# Properties predicted by machine learning for real and hypothetical materials

With ML-r2SCAN+rVV10 with HSE06 band edges, we obtain for the Nd₂O₂Te(103) (I4/mmm)/MgB₇(011) (Imma) heterojunction (remark: 4f levels left out) a valence offset (film less substrate) of -0.1 eV.

With ML-r²SCAN, we obtain for non-crystalline Zr₄₃Co₂₆B₃₁ (at.%) (remark: a learned potential made the glass) a density of 6.8 g/cm³.

Calculations on (Nb₂O₅)₀.₈₃(Y₂O₃)₀.₁₇ glass with ML-r²SCAN (remark: a learned potential made the glass) yield a static dielectric constant of 22.

Calculations on trigonal KCdBiCl₆ [P3̄1c] with ML-HSE yield a formation energy of -1.4 eV per atom.

Calculations on (SnO₂)₀.₆₈₄(GeO₂)₀.₂₄₆(Ga₂O₃)₀.₀₇ glass with ML-r2SCAN+rVV10 (remark: a learned potential made the glass) yield a density of 6.0 g/cm³.

Calculations on orthorhombic Sr₂BeSi₂Ge₃O₁₃ [Pnma] with ML-r2SCANh yield a static dielectric constant of 7.

Calculations on the (001) surface of Ca10MnFeO12 [C2/m] with ML-r2SCAN+U+rVV10 yield an ionization energy of 3.2 eV.

With ML-r2SCAN, quasi-harmonic to first order, we obtain for cubic Ba₂CoH₆ [Fm3̄m] a mean linear thermal expansion at 300 K by r2SCAN of 19 10⁻⁶/K.

Calculations on monolayer MoSi2N4 on As(01-12) with ML-r2SCAN+rVV10 with HSE06 band edges (remark: this method failed a lab check) yield an electron barrier of 0.8 eV.

Calculations on V₃Rh/3C-SiC(100) with ML-r²SCAN yield an interface energy of 2.0 J/m².

Calculations on LuRu on amorphous Al2O3 with ML-r²SCAN (remark: a learned potential made the glass) yield a unrelaxed work of separation of 3.0 J/m².

With ML-r2SCAN+rVV10, we obtain for Ge₄₉As₂₀Se₃₁ glass (at.%) (remark: a learned potential made the glass) a formation energy of 0.0 eV/atom.

With ML-r²SCAN, we obtain for (HfO₂)₀.₇₈₂(Al₂O₃)₀.₁₁₇(MgO)₀.₁₀₁ glass (remark: a learned potential made the glass) a static dielectric constant of 17.

With ML-r2SCAN+rVV10 with HSE06 band edges, we obtain for the Mg₂NF(001) (I4₁/amd)/Sc₂O₂S(0001) (P6₃/mmc) heterojunction a valence offset (film less substrate) of 0.4 eV.

Calculations on rhombohedral SrAl₂O(BO₃)₂ [R32] with ML-HSE yield a static dielectric constant of 5.5.

Calculations on a (100) slab of triclinic BaSr₂CuF₈ [P1̄] (from the bulk band edges) with ML-r²SCAN yield an ionization energy of 6.8 eV.

With ML-r²SCAN, we obtain for a (031) slab of orthorhombic Ba₄W₃Co₅ [Amm2] a surface energy of 0.6 J/m².

With ML-r2SCAN+rVV10 with HSE06 band edges, we obtain for the ZnSe(110) (F4̄3m)/RbYS₂(101̄4) (R3̄m) heterojunction a valence offset (film less substrate) of 0.5 eV.

Calculations on amorphous Sb33C16Se51 with ML-r2SCAN+rVV10 (remark: a learned potential made the glass) yield a Young's modulus of 21 GPa.

Calculations on amorphous La70P30 oxide with ML-r²SCAN (remark: a learned potential made the glass) yield a static dielectric constant of 18.

Calculations on a vacant Se site (Vac_Se) in monoclinic CaLaAgSe₃ [P2₁/m] with ML-DD-RSH-CAM (remark: further charges may be stable) yield a transition level above valence band (+1/0) of 1.1 eV.

Calculations on tetragonal As₉H₈Ga₄ [P4₂/n] with ML-r2SCAN+rVV10 yield a shear modulus of 11 GPa.

With ML-r²SCAN, we obtain for tetragonal Sr₃ZrCo₄ [P4/mmm] a bulk modulus of 42 GPa.

Calculations on Sr2Zn3As2O2 [I4/mmm] with ML-r²SCAN (remark: without LO-TO splitting) yield a highest zone-center phonon of 450 cm⁻¹.

With an ML model of a learned potential, we obtain for amorphous Si49Al34Sc17 oxide a density of 2.6 g/cm³.

With ML-r²SCAN, we obtain for hexagonal AmBi₂Al₆ [P6₃/mcm] (remark: without LO-TO splitting) a highest zone-center phonon of 314 cm⁻¹.

With ML-r2SCAN+rVV10, we obtain for amorphous Ta51Ge21Ti18Hf10 oxide (remark: a learned potential made the glass) a formation energy of -2.9 eV/atom.

With ML-r²SCAN, we obtain for monoclinic ScTa₅C₆ [C2/m] a bulk modulus of 314 GPa.

Calculations on trigonal ordered Ba₀.₄Ca₀.₆O [P3] with ML-r²SCAN yield a formation energy of -2.9 eV per atom.

With ML-r2SCAN with HSE06 band edges, we obtain for a P-on-S antisite (P_S) in rhombohedral ZnAlPS [R3m] (under the most favorable growth conditions for the defect) (remark: further charges may be stable) a formation energy with Fermi level in mid gap of 0.2 eV.

With ML-r2SCAN+rVV10, we obtain for the CdSe(110) (F4̄3m)/Ba₂ZrS₄(110) (I4/mmm) interface (remark: this method failed a lab check) a work of separation of 0.6 J/m².

Calculations on a (100) slab of tetragonal Hg₂SiS₄ [I4̄] with ML-r2SCAN+rVV10 yield a surface energy of 0.5 J/m².